Machine-learning estimates for possibly hypothetical materials (not calculations):

AlSiCN in Pmc21, (100) surface by an ML model of the study of adsorption in HSE06+D4 (starting from r2SCAN's structures) => HSE06-D4 Ead of S -1.33 eV
W(110)/B-terminated MgB₂(0001) by ML-r2SCAN+rVV10 (remark: this method failed a lab check) => interface separation energy 6.27 J m-2
KInSe₂ in Pna2₁, Se-site vacancy, at the chemical potential limit most favorable to the defect by ML-r2SCAN+rVV10 with HSE06 band edges (remark: further charges may be stable) => formation energy with the Fermi level at midgap 1.06 eV
amorphous Si77Mg20Ta3 oxide by ML-HSE06 (remark: a learned potential made the glass) => estimated band gap (tail states included) 5.51 eV
Cr₃Si(111)/MgI₂(0001) by ML-r2SCAN+rVV10 (remark: this method failed a lab check) => work of separation per unit area 0.58 J m-2
Ti(0001)/MgTiO₃(0001) by ML-r2SCAN+rVV10 with HSE06 band edges => n-type Schottky barrier 0.49 eV
La₃InSiS₇ in P6₃ by ML-HSE06 => estimated energy band gap 2.02 eV
AgScS₂ in P3̄m1 by ML-r2SCAN => static k value 23.9